Estimated by a model fitted to DFT

Formula & Functional & Remark & W_sep [J m⁻²] \\
\hline
rhombohedral MoB2(01-12) on hexagonal CdSe(11-20) & estimated r2SCAN+rVV10 & this method failed a lab check: work of separation & 1.4 \\
rhombohedral LiPb(10-11) on HfO2(010) [Pbca] & estimated r2SCAN+rVV10 & this method failed a lab check: work of separation & 1.71 \\
I4/mcm W2B(001) on Fdd2 Y3Ge5(011) & estimated r2SCAN+rVV10 & - & 4.17 \\
fcc Cu(100) on tetragonal Ta2Si(112) & estimated r2SCAN+rVV10 & - & 3.73 \\
cubic TaIr3(111) on B2 PrMg(100) & estimated r2SCAN+rVV10 & - & 3.52 \\
rhombohedral ZnGeO3(0001) on hexagonal Li3P(0001) & estimated r2SCAN+rVV10 & - & 1.68 \\
Re(0001) on ThO2(110) (fluorite structure) & estimated r2SCAN+rVV10 & this method failed a lab check: a work of adhesion's change between two substrates & 1.29 \\
I4/mcm W2B(101) on P42/mnm TiO2(110) & estimated r2SCAN+rVV10 & this method failed a lab check: work of separation & 2.09 \\
β-Mo2N(101) on hcp Tl(10-10) & estimated r2SCAN+rVV10 & - & 2.36 \\
tetragonal Hf2Si(211) on cubic RuAl(110) & estimated r2SCAN+rVV10 & - & 4.38 \\
hexagonal ScB2(10-11) on fcc Pd(100) & estimated r2SCAN+rVV10 & - & 4.05 \\
Ce(111) on Li-ended LiAlO2(101) (γ-LiAlO2 structure) & estimated r2SCAN+rVV10 & this method failed a lab check: a work of adhesion's change between two substrates & 1.14 \\
Fm-3m Co(110) on Fddd Sc2Te3(001) & estimated r2SCAN+rVV10 & this method failed a lab check: work of separation & 1.51 \\
trigonal Ta2C(01-11) on orthorhombic YCuS2(100) & estimated r2SCAN+rVV10 & this method failed a lab check: work of separation & 1.51 \\
P-421c Pd4Se(100) on Pm-3m LuMg(110) & estimated r2SCAN+rVV10 & - & 4.45 \\
hexagonal Tc(10-10) on fcc Pt(100) & estimated r2SCAN+rVV10 & - & 5.53 \\
monoclinic InNbO4(010) on half-Heusler LiZnN(110) & estimated r2SCAN+rVV10 & - & 1.44 \\
Fm-3m ErAs(100) on Fm-3m TbAs(100) & estimated r2SCAN+rVV10 & - & 1.77 \\
tetragonal BaTiO3(100) on pyrite-type RuTe2(100) & estimated r2SCAN+rVV10 & - & 0.53 \\
tetragonal ZnGeP2(100) on tetragonal SmSF(001) & estimated r2SCAN+rVV10 & - & 0.66 \\
rhombohedral PdCoO2(0001) on AlB2-type YSi2(10-10) & estimated r2SCAN+rVV10 & - & 4.6 \\
R-3 Pd20Te7(11-20) on Fm-3m CaF2(111) & estimated r2SCAN+rVV10 & this method failed a lab check: work of separation & 0.36 \\
orthorhombic VB(111) on monoclinic As2Te3(100) & estimated r2SCAN+rVV10 & this method failed a lab check: work of separation & 1.21 \\
fcc Ac(100) on tetragonal BaTiO3(110) & estimated r2SCAN+rVV10 & this method failed a lab check: work of separation & 1.63 \\
cubic ZrMo2(111) on cubic Ir(100) & estimated r2SCAN+rVV10 & - & 6.57 \\
cubic Ti2C(110) on hcp Tl(10-11) & estimated r2SCAN+rVV10 & - & 2.59 \\
Co(0001) on NbB(010) (CrB structure) & estimated r2SCAN+rVV10 & this method has passed no lab check, and failed one on pairs that react & 4.4 \\
tetragonal SnO2(110) on orthorhombic InOF(011) & estimated r2SCAN+rVV10 & - & 1.68 \\
Rh(001) on a C49-type ZrSi2(001) substrate & estimated r2SCAN+rVV10 & this method has passed no lab check, and failed one on pairs that react & 4.83 \\
hexagonal NbB2(0001) on trigonal CaCd2Sb2(0001) & estimated r2SCAN+rVV10 & this method failed a lab check: work of separation & 2.53 \\
tetragonal TiAlN2(001) [rock salt (100)] on cubic ScAl3(110) & estimated r2SCAN+rVV10 & - & 2.17 \\
Pm-3m ZrRh3(100) on P42/mnm MgF2(100) & estimated r2SCAN+rVV10 & this method failed a lab check: work of separation & 0.75 \\